Estimates, from a fitted model

Columns: ML-estimated E_g [eV]; ML-estimated high-frequency dielectric constant; ML-estimated atomic volume [Å³]; ML-estimated thermal conductivity [W/m·K]; ML-estimated enthalpy of formation from the elements [eV/atom]
WSe1.97S0.03: 1.59 12.4 20.2 27.7 -0.64
Ta2P2PbO11: 3.80 3.82 13.93 2.25 -2.64
Ba2As1.02Sb0.98S5: 1.95 6.1 27.6 0.71 -1.24
TiCo0.07Ni0.93O3: 2.46 5.2 10.08 4.68 -2.48
magnesium indium iron oxide Mg1.07In0.0194Fe1.9206O4: 1.99 4.45 10.60 8.3 -2.17
GaYTeO6: 4.54 3.52 12.15 6.5 -2.36
Na2HgGe2S6: 2.69 4.77 24.0 0.87 -0.69
barium titanium platinum oxide Ba2Ti5.7Pt0.3O13: 2.50 5.2 12.64 1.64 -3.30